Provenance: each value below was estimated by a machine-learned model emulating the named method, and none was calculated or measured. Some random noise has been added.

Next is a single niobium interstitial held at a cluster of two In substituted next to a vacancy in Ge (germanium) (remark: all defects neutral), where surrogate HSE06 puts the binding energy of the added interstitial at 2.1 eV.
The surrogate r2SCAN+rVV10 data give the relaxed work of separation (cost per unit area of detaching the film, with the impurity on the more favourable face) for RuAl (110) on YOF (0001) with 0.81 ML of chromium between them (remark: this method failed a lab check: a work of adhesion's change between two substrates) as 0.9 J m-2.
Question: For the (Pd_Zn + Sb_O) complex in ZnO, what is the binding energy (positive if they attract) (between neutral defects) in surrogate HSE06? Answer: 3.5 eV.
Question: For substitutional antimony at the Si (100) face beneath a layer of a-Al$_{2}$Mg$_{2}$O$_{5}$ (remark: an idealized interface; a learned potential made the glass), what is the interfacial dopant segregation energy in surrogate r2SCAN? Answer: -0.6 eV.
We report the surrogate r2SCAN interfacial segregation energy for VGe$_{2}$ (CrSi2 type) on Si (111) with one chromium atom in an interstitial position at the interface (remark: an idealized interface) as -2.61 eV.
Applied to the (Na(Ga) + Mo(i)) complex in wurtzite GaN, surrogate HSE06 gives the E_bind (energy cost of separating the pair) for neutral pair from neutral constituents as 5.4 eV.
The short answer is that the surrogate HSE06 E<sub>bind</sub> for neutral defects (positive = bound) for the chlorine-tungsten pair (Cl<sub>O</sub>–W<sub>Hf</sub>) in zircon-type hafnium silicate is 4.8 eV.
